This document contains no calculations or measurements, only machine-learned estimates of what each named method would give. Some random noise has been added.

Using surrogate HSE06, we find that the pair binding strength (energy by which the neutral pair lies below its separate neutral constituents) for the nearest-neighbour configuration of the O interstitial and one Cr atom in an interstitial position in CeO2 (Fm-3m) is 2.5 eV.
Result for the Br-on-N substitution in the first coordination shell of a single Te atom replacing N in β-Si3N4, surrogate HSE06 level, pair dissociation energy (energy needed to split the neutral pair into isolated neutral defects): 0.3 eV.
Using surrogate HSE06, we find that the binding energy (separated minus paired, all defects neutral) for a single O atom replacing Se and the Ba_Zn substitutional defect on neighbouring sites in zinc-blende ZnSe is 1.47 eV.
Based on surrogate HSE06, the neutral-state binding energy for the N-on-S substitution immediately neighbouring the V_S defect in monolayer WS2 is estimated at 1.4 eV.
